Properties predicted by machine learning for known or invented materials (not simulated directly):

Calculations on Hf7TiO16(103) surface (space group I-4m2, no. 119) with ML-DFT (r2SCAN) yield a surface energy of 1.50 J/m². With ML-r2SCAN+rVV10, we obtain for the ML zirconium trisulfide/zirconium silicon selenide interface a unrelaxed work of separation of 0.30 J/m². Calculations on the ML gallium selenide/ruthenium(11-20) interface with ML-r2SCAN+rVV10 with HSE06 band edges (remark: this method failed a lab check) yield an electron barrier of 1.04 eV. Calculations on Zn8(TeO)(O2)7 (space group R3) with ML-DFT (r2SCAN) yield a mean electron effective mass of 0.46 electron masses. Calculations on Gd8W9Cr3O48 (space group R3) with ML-hybrid DFT (HSE06) (remark: without LO-TO splitting) yield a highest zone-center phonon frequency of 1065 cm⁻¹. Calculations on amorphous Al50Si31Ca19 oxide with ML-DFT (r2SCAN) (remark: a learned potential made the glass) yield a static dielectric constant of 7.5. With ML-hybrid DFT (HSE06), we obtain for ZnSnN2 (space group Pbam, no. 55) an estimated band gap of 1.16 eV. With ML-DFT (r2SCAN), we obtain for Si0.67Y0.17Mg0.16OxNy glass (N/(N+O) = 0.23) (remark: a learned potential made the glass) an estimated gap with tail states of 3.71 eV. Calculations on the interface of In0.6875Al0.3125As0.5625Sb0.4375 with In0.25Al0.75Sb on a (001) GaSb substrate with ML-HSE06 + spin-orbit coupling (remark: this method failed a lab check) yield an electron barrier from the first layer into the second of 0.78 eV. With ML-DFT (r2SCAN), we obtain for cobalt containing dissolved palladium at 850 kelvin a free energy of segregation to grain boundaries of -0.31 eV. With ML-r2SCAN+rVV10, we obtain for BaVH5C3N7 (space group C2) a formation energy of -0.39 eV per atom. With ML-DFT (r2SCAN), we obtain for a largely disordered IrPt gate electrode on zirconia (remark: a learned potential made the glass; this method failed a lab check) an effective work function of 5.12 eV. With ML-r2SCAN+U, we obtain for Rb2Na2Cr3Ni3O14 (space group P213) a hole mass of 18.3 m_e. With ML-hybrid DFT (HSE06), we obtain for N14H8Cl2S2 (space group C2/c, no. 15) an estimated band gap of 4.67 eV. With ML-r2SCAN+rVV10, we obtain for Zn0.47Zr0.3Hf0.23OxNy glass (N/(N+O) = 0.28) (remark: a learned potential made the glass) a density of 6.75 g/cm³. Calculations on neutral Va_Se in KSr4SiSe4 (space group Pban, no. 50) (Se-rich conditions) with ML-DFT (r2SCAN) yield a formation energy of 4.86 eV. Calculations on Ge_Zn in Zn2GeO4 (space group Pnma, no. 62) (growth conditions giving the lowest defect formation energy) with ML-r2SCAN with HSE06 band edges (remark: further charges may be stable) yield a formation energy with Fermi level in mid gap of -0.51 eV. With ML-r2SCAN with HSE06 band edges, we obtain for Mg_Sc in ScNbO4 (space group P2/c, no. 13) (remark: further charges may be stable) a transition level above valence band (0/-1) of 0.96 eV. With ML-HSE06 + spin-orbit coupling, we obtain for the interface of In0.75Al0.1875Ga0.0625As with indium arsenide on a (110) In0.875Al0.125P substrate (remark: this method failed a lab check) an electron barrier from the first layer into the second of -0.26 eV. With ML-r2SCAN with HSE06 band edges, we obtain for PtSn/zinc oxide (000-1) (remark: this method failed a lab check) an electron barrier of 0.37 eV. Calculations on Au_Ca in CaAu2Se4 (space group Fddd, no. 70) with ML-r2SCAN with HSE06 band edges (remark: further charges may be stable) yield a transition level above valence band (0/-1) of 0.48 eV. Calculations on Sc5AuAl4 (space group P4/mmm) with ML-DFT (r2SCAN) yield an estimated band gap of 0.00 eV. Calculations on Li_Sr in Sr5Ga6O14 (space group P21/c, no. 14) with ML-r2SCAN with HSE06 band edges (remark: further charges may be stable) yield a transition level above valence band (0/-1) of 1.38 eV. Calculations on Ba6SnNb4O18 (space group R-3m, no. 166) with ML-r2SCAN+rVV10 yield a shear modulus of 70 GPa. Calculations on SrPbO2 (space group P21/m, no. 11) with ML-r2SCANh (remark: without LO-TO splitting) yield a highest zone-center phonon frequency of 542 cm⁻¹. With ML-DFT (r2SCAN), we obtain for the (001) surface of Cs2MoW2O10 (space group P42/mmc) a surface energy of 0.26 J/m². Calculations on the interface of In0.8125Ga0.1875As with In0.5625Al0.4375As0.8125Sb0.1875 on a (001) InAs0.625P0.375 substrate with ML-HSE06 + spin-orbit coupling (remark: this method failed a lab check) yield an electron barrier from the first layer into the second of 0.57 eV. With ML-hybrid DFT (HSE06), we obtain for CdGeO3(10-11) surface (space group R-3, no. 148) (from the bulk band edges) an ionization potential of 8.70 eV. Calculations on C19H18N2 (space group P-4m2, no. 115) with ML-r2SCAN+rVV10 yield an estimated band gap of 3.13 eV. With ML-DFT (r2SCAN), we obtain for InTi3N5 (space group P-3m1, no. 164) a formation energy of -1.17 eV per atom. With ML-DFT (r2SCAN), we obtain for Zr3Ag on amorphous Al2O3 (remark: a learned potential made the glass) a unrelaxed work of separation of 2.52 J/m². With ML-DFT (r2SCAN), we obtain for V2WSe6 (space group C2/m, no. 12) an estimated band gap of 0.00 eV.